Output of a DFT surrogate for real and hypothetical materials

Calculations on amorphous gallium silicon tantalum oxide (Ga$_{0.64}$Si$_{0.21}$Ta$_{0.15}$O$_{1.755}$) with ML-r²SCAN with HSE06's shift (remark: a learned potential made the glass; this method failed a lab check) yield an estimated optical band gap (Tauc) of 4.62 eV.